formula  space group  functional  direction-averaged coefficient of linear thermal expansion (CLTE) at 300 K [ppm/K]
Li$_{3}$AuSe$_{2}$  Ibam, #72  ML-r²SCAN+rVV10  20